We used a machine-learned model to estimate what the named method would give for every value below; these are not calculations or measurements. Some random noise has been added.

Using ML-estimated HSE06 hybrid DFT, we find that the total neutral-cluster binding energy for a vacant site bordered by one Si and one Zn in substitutional positions in diamond-cubic germanium (Fd-3m) is 0.94 eV.
For Sr on Si's site next to interstitial N in diamond cubic Si (Fd-3m), the complex binding energy for neutral pair from neutral constituents (energy released on pairing) expected from ML-estimated HSE06 hybrid DFT is 2.6 eV.
This section concerns the Ru-Ru pair (Ru_i–Ru_Ge) in zinc-blende SiGe (ordered alloy phase), whose binding energy (energy released on pairing) for neutral pair from neutral constituents in ML-estimated HSE06 hybrid DFT is 1.5 eV.
In the ML-estimated HSE06 hybrid DFT description of the complex formed when interstitial Cr joins a dopant-vacancy complex of composition Bi2V in diamond-cubic Ge (remark: all defects neutral), the interstitial trapping energy is 1.67 eV.
We consider the dopant-decorated vacancy C3V in diamond-cubic Ge after capturing a single Ta interstitial, for which the ML-estimated HSE06 hybrid DFT capture energy (drop in energy on adding one neutral interstitial to the neutral cluster) is 5.68 eV.
For a nearest-neighbor Cu_Ge–Crᵢ pair in diamond-cubic germanium (Fd3̄m), we find the ML-estimated HSE06 hybrid DFT binding energy (positive if bound) for neutral pair from neutral constituents to be 2.1 eV.
Evaluating the binding energy of the complex (neutral defects, positive if bound) for the (Cu_i + N_Ge) complex in α-germanium with ML-estimated HSE06 hybrid DFT gives 1.2 eV.
Note that the ML-estimated HSE06 hybrid DFT binding energy (positive if they attract) (between neutral defects) for vanadium on Ge's site next to interstitial Fe in zinc-blende SiGe (F-43m, an ordered alloy) is about 1.52 eV.
The E<sub>bind</sub> for neutral pair from neutral constituents (energy released on pairing) that ML-estimated HSE06 hybrid DFT assigns to a defect pair of a substitutional As dopant and interstitial Pt in diamond cubic elemental silicon is 0.6 eV.
ML-estimated HSE06 hybrid DFT predicts the binding energy Eb (energy released on pairing) for neutral pair from neutral constituents for the W_i–Ru_Ge center in zinc-blende SiGe (long-range-ordered alloy) to be 1.8 eV.
At the ML-estimated HSE06 hybrid DFT level, the binding energy of the complex (neutral defects, energy cost of separating the pair) for the Ba_Ge–Ca_Ge complex in α-Ge is about 2.16 eV.
Within ML-estimated HSE06 hybrid DFT, the cumulative binding energy for a monovacancy with three As substituted in its first shell in diamond-cubic Ge (Fd-3m) (remark: all defects neutral) comes to 4.8 eV.
The ML-estimated HSE06 hybrid DFT number for the overall cluster binding energy (all species neutral, positive when more stable than the fully separated parts) of a complex of one vacancy and two B and two N on adjoining lattice sites in silicon-I is about 6.5 eV.
